Approximate values from a learned model for known or invented materials (not simulated directly):

At the ML model of a learned potential level, amorphous germanium-antimony-tellurium-selenium (6 at.% Ge, 8 at.% Sb, 60 at.% Te and 26 at.% Se) shows a mass per unit volume of 5.38 g cm⁻³.

According to ML-DFT (r2SCAN), amorphous Si70Al22Zr8 oxynitride with 18% N (remark: a learned potential made the glass) has a static relative permittivity of 6.27.

According to ML-r2SCAN+U and HSE06, FePt3O6 (space group Pm) has a static dielectric constant ε_0 of 15.2.

According to ML-r2SCAN and r2SCAN+rVV10, Ca2ZnAs2 (space group P-1) has a high-frequency dielectric constant ε_∞ of 9.2.

According to ML-r2SCAN with HSE06 band edges, Li on Zn's site in ZnSiO3 (space group C2/c) (remark: further charges may be stable) has a (0/-) level relative to the valence band maximum of 1.56 eV.

According to ML-DFT (r2SCAN), KTl2PuF6 (space group C2/m) has an E_form of -2.95 eV per atom.

At the ML-r2SCAN+rVV10 level, the interface between Cu (111) and Sc2O3 (110) (remark: this method failed a lab check) shows a work of separation of 1.05 J/m^2.

At the ML model of the study of adsorption in HSE06+D4 (starting from r2SCAN's structures) level, the (010) InAl2Sb3 surface (space group Cc) shows an E_ads of NH3 (HSE06+D4) of -1.31 eV.

At the ML-hybrid DFT (HSE06) level, Zn4B6O12Se (space group I-43m) shows a high-frequency dielectric constant ε_∞ of 3.24.

According to ML-DFT (r2SCAN), a dilute Ge impurity in Ru (space group P6_3/mmc) has a solution energy E_sol (elemental solute reference) of 0.22 eV.

According to ML-r2SCAN+rVV10, Al2AsP (space group P-4m2) has a bulk modulus B of 85 GPa.

According to ML-DFT (r2SCAN), Fe4Nb3V2 (space group C2/m) has a bulk modulus B of 159 GPa.